Neural-network predictions for real and hypothetical materials (not calculations).

ML-r²SCAN gives BeHgS2 (Pna2_1, orthorhombic) (at 300 K) a lattice thermal conductivity of 1.74 W/(m K). ML-r²SCAN predicts that Mo4Y3Cr (R-3m, rhombohedral) has a hydrostatic bulk modulus of 104 GPa. ML-PBEsol+U gives Mg2BeO3 (Cmc21) an elastic constant (C12) of 109 GPa. ML-r²SCAN predicts that Nb2PtAg (P4/mmm) has an absorption of a small sphere in water (700 to 1350 nm) of 3.93 μm²/μm³. ML-r²SCAN predicts that Ga3MnIn3 (P6_3/m, hexagonal) has an interband ε2 (5 eV) of 3.04. ML-r²SCAN predicts that BaSr2Y4Sc2O12 (Cmcm) has an ionic permittivity of 18.4. ML-r2SCAN+rVV10 and r2SCAN gives Al2Cu2Te3S (C2, monoclinic) a largest clamped film e31f of 0.064 C/m². ML-r²SCAN predicts that Cu4Fe3Zr2 (C2/m, monoclinic) has a reflectance (450 nm) of 52.1 %.